crystal & space group & case & functional & remark & result \\
\hline
SnV2O7 & Pa-3 & - & ML-DFT (r2SCAN) & - & average electron effective mass 2.10 m₀ \\
Ti5HfIr6 & Immm & - & ML-DFT (r2SCAN) & - & estimated band gap E_g 0.00 eV \\
RhSn2/silicon(001) contact & - & - & ML-r2SCAN with HSE06 band edges & this method failed a lab check & φ_Bn 0.66 eV \\
La2InGaO6 & P2_1/c & - & ML-DFT (r2SCAN) & without LO-TO splitting & highest-frequency Γ mode without LO–TO splitting 648 1/cm \\
Al2O(TeO3)2 & P4_2/ncm & - & ML-DFT (r2SCAN) & - & enthalpy of formation -2.04 eV/atom \\
Hf2V4In5CuAg4S18 (111) surface & P-43n & from the bulk band edges & ML-hybrid DFT (HSE06) & - & VBM depth below vacuum 5.92 eV \\
Sn2YSe3 & P-3m1 & - & ML-DFT (r2SCAN) & - & enthalpy of formation -1.01 eV/atom \\
Tl on AlGaAs2(001) & - & - & ML-DFT (r2SCAN) & - & interfacial energy 0.73 J m⁻² \\
interface of ZnTe0.625S0.375 with In0.0625Ga0.9375As0.4375Sb0.5625 on GaAs0.375Sb0.625(001) & - & - & ML-HSE06 + SOC & this method failed a lab check & valence band step from the second layer to the first layer -0.71 eV \\
niobium disilicide (0001) contact to calcium oxide (100) & - & - & ML-r2SCAN+rVV10 with HSE06 band edges & this method failed a lab check & φ_Bn 1.60 eV \\
YHfTaO6 & Imm2 & temperature: 300 & ML-r2SCAN+D4 & - & isotope-pure κ_ph at room temperature, averaged over directions (BTE, r2SCAN) 4.9 W/(m K) \\
amorphous Ga11Al12Hf77 & - & - & ML-r2SCAN+rVV10 & a learned potential made the glass & formation energy per atom -0.12 eV/atom \\